Estimated by a model fitted to DFT

compound & functional & remark & result \\
\hline
rhombohedral LaCuO2(01-12) grown on tetragonal RbN3(001) & ML-estimated r2SCAN+rVV10 & - & work of separation (WoS) 0.5 J/m2 \\
V(110) on YAlO3(100) (orthorhombic perovskite structure) & ML-estimated r2SCAN+rVV10 & this method failed a lab check: a work of adhesion's change between two substrates & interfacial cleavage energy 2.3 J/m2 \\
orthorhombic HfSi2(021) grown on cubic SiGe(110) & ML-estimated r2SCAN+rVV10 & this method failed a lab check: work of separation & work of separation (WoS) 1.9 J/m2 \\
hexagonal SrPd5(10-10) grown on fluorite CaF2(111) & ML-estimated r2SCAN+rVV10 & this method failed a lab check: work of separation & work of separation (WoS) 0.6 J/m2 \\
tetragonal NbTe4(111) grown on cubic CdTe(111)B & ML-estimated r2SCAN+rVV10 & this method failed a lab check: work of separation & work of separation (WoS) 0.5 J/m2 \\
hexagonal BaNiO3(11-20) grown on tetragonal CaO2(001) & ML-estimated r2SCAN+rVV10 & - & work of separation (WoS) 0.9 J/m2 \\
P-6m2 NbN(10-11) on Fd-3m LaRu2(100) & ML-estimated r2SCAN+rVV10 & - & work of separation (WoS) 3.5 J/m2 \\
Na(110)/graphite-type C(0001) & ML-estimated r2SCAN+rVV10 & this method failed its lab check & interfacial cleavage energy 0.4 J/m2 \\
cubic HfN(100) grown on cubic Si(100) & ML-estimated r2SCAN+rVV10 & this method failed a lab check: work of separation & work of separation (WoS) 2.4 J/m2 \\
orthorhombic LaFeO3(110) grown on trigonal ZrSe2(0001) & ML-estimated r2SCAN+rVV10 & - & work of separation (WoS) 0.3 J/m2 \\
P63/mmc Mg(10-10) on Fm-3m ThGe(100) & ML-estimated r2SCAN+rVV10 & - & work of separation (WoS) 1.4 J/m2 \\
tetragonal CoSn2(101) grown on tetragonal MoSi2(001) & ML-estimated r2SCAN+rVV10 & - & work of separation (WoS) 2 J/m2 \\
Cu(001)/TaN-terminated ε-TaN-type TaN(11−21) & ML-estimated r2SCAN+rVV10 & this method has passed no lab check, and failed one on pairs that react & interfacial cleavage energy 2.7 J/m2 \\
cubic TiN(100) grown on orthorhombic SiSe2(010) & ML-estimated r2SCAN+rVV10 & this method failed a lab check: work of separation & work of separation (WoS) 0.5 J/m2 \\
cubic CdTe(111)A grown on rhombohedral La2GeI2(0001) & ML-estimated r2SCAN+rVV10 & - & work of separation (WoS) 0.2 J/m2 \\
rhombohedral CuAlO2(11-20) grown on A-type Nd2O3(0001) & ML-estimated r2SCAN+rVV10 & - & work of separation (WoS) 1.5 J/m2 \\